# Approximate values from a learned model for possibly hypothetical materials (not calculations)

MnPS₃(011) surface [P1]
functional: an ML model of the study of adsorption in HSE06+D4 (starting from r2SCAN+rVV10's structures)
H adsorption energy (HSE06+D4): 0.90 eV

Y₂Mg₁₁Si(112) surface [P4/nmm]
functional: ML-DFT-r2SCAN
adsorption energy E_ads of H at the r2SCAN level: -0.73 eV

Ti₅Pt₃(110) surface [P4/mmm]
functional: an ML model of the study of adsorption in HSE06 (starting from r2SCAN's structures)
DFT-HSE06 adsorption energy of atomic hydrogen: -1.08 eV

Ir₂Si(013) surface [Pnma]
functional: ML-RPBE
adsorption energy of CO calculated with the RPBE functional: -1.99 eV

RuCoP [P42/mmc], (001) surface
functional: an ML model of the study of adsorption in HSE06+D4 (starting from r2SCAN's structures)
S adsorption energy (HSE06+D4): -2.15 eV

Cu3Zn [P63/mmc], (0001) surface
functional: ML-BEEF-vdW, on RPBE's structures
BEEF-vdW oxygen adsorption energy E_ads: 0.61 eV

W₃Fe₇Si₂(101̄2) surface [P3m1]
functional: ML-RPBE
DFT (RPBE) adsorption energy for C*: 1.09 eV

Nb₂Cr₉Ge₃C₄(100) surface [I4̄2m]
functional: ML-DFT-r2SCAN
adsorption energy E_ads of H at the r2SCAN level: -0.80 eV

Pu₃TiN₂(102) surface [Pm]
functional: an ML model of the study of adsorption in HSE06+D4 (starting from r2SCAN's structures)
H adsorption energy (HSE06+D4): -1.15 eV

K₄TiTeO₈(010) surface [P2₁/c]
functional: an ML model of the study of adsorption in HSE06+D4 (starting from r2SCAN's structures)
CO adsorption energy (HSE06+D4): -0.76 eV

Y2Ti4Ni2O13 [P-1], (100) surface
functional: ML-DFT-r2SCAN
adsorption energy E_ads of F at the r2SCAN level: 0.43 eV

La₂Ni₂In(211) surface [P4/mbm]
functional: ML-DFT-r2SCAN
adsorption energy E_ads of H at the r2SCAN level: -0.70 eV

C₆H₅ClN₂O₂(011̄) surface [P1̄]
functional: ML-RPBE
DFT (RPBE) adsorption energy for H*: 0.52 eV

Ba₂Ti₂Sb₂OF₂(103) surface [I4/mmm]
functional: an ML model of the study of adsorption in HSE06 (starting from r2SCAN+rVV10's structures)
ΔE_ads(CO) at the HSE06 level: -1.62 eV

AgCO₃(131) surface [C2/c]
functional: an ML model of the study of adsorption in HSE06 (starting from r2SCAN's structures)
DFT-HSE06 adsorption energy of atomic fluorine: 1.77 eV

TmGaSi(001) surface [P4/nmm]
functional: an ML model of the study of adsorption in HSE06+D4 (starting from r2SCAN's structures)
F adsorption energy (HSE06+D4): -1.48 eV